# Output of a DFT surrogate for real and hypothetical materials (not first-principles results)

BiAs2PSe6 (space group I-42d) by ML-r2SCAN+rVV10 → hole effective mass mh* 1.22 mₑ
Ti2Hg2N (space group R-3m) by ML-r²SCAN → ρ(300 K) 21.7 μΩ cm
hafnium disulfide (space group P-3m1), niobium on the hafnium site by ML-HSE (remark: further charges may be stable) → trap level Et − Ev (0/-) 1.48 eV
Ba2AgBi (space group R-3m) by ML-r2SCAN+rVV10 → conduction-band effective mass 0.245 mₑ
ordered BaMgSe0.25S1.75 (space group R3) by ML-r2SCAN+rVV10 → predicted band gap 2.95 eV
Ir2SnBi (space group P-6m2), (10-10) surface by ML-r²SCAN → vacuum work function 4.44 eV
a-GeSiSeS (atomic ratio Ge:Si:Se:S = 5:23:53:19) by ML-r2SCAN+rVV10 (remark: a learned potential made the glass) → density 3.13 g cm⁻³
chalcopyrite AgAlTe2(101)/hexagonal WSe2(0001) heterojunction, coincidence cell 2 by ML-r2SCAN+rVV10 with HSE06 band edges → band offset VBM(AgAlTe2) − VBM(WSe2) -0.20 eV
BeHg3Te4 (space group P-43m), tellurium on the mercury site by ML-HSE (remark: further charges may be stable) → trap level Et − Ev (+/0) 0.23 eV
a-SiO2/(In,Dy)Ox/a-HfO2 (In:Dy = 75:25 in the interlayer) by ML-r²SCAN (remark: a learned potential made the glass; this method failed a lab check; the HfO2 is largely crystalline) → change in threshold voltage -0.197 V
InGeS3 bilayer by ML-r2SCAN+rVV10 (remark: this method failed a lab check) → work of adhesion (Wad) 0.247 J/m2
Mg2Au on Ge(111) by ML-r²SCAN → interfacial energy σ 0.60 J/m2
PtCu2SnO4 (space group I4mm) by ML-r2SCAN+U → enthalpy of formation -0.95 eV/atom
GaYO3/Ge interface by ML-r2SCAN with hybrid band edges (remark: a learned potential made the glass; this method failed a lab check) → CBO (GaYO3 relative to Ge) 1.66 eV
Pd2TlSe3 (space group P-3m1) by ML-r²SCAN → predicted band gap 0.31 eV
InNb5 (space group P4/mmm), (212) surface by ML-GGA-PBEsol → γ_surf 2.26 J/m2